Within ML-r2SCAN+rVV10 with HSE06 band edges, a Pt(001)/CaF2(110) (fluorite type) stack is found to have an Ec − EF at the interface of 5.38 eV.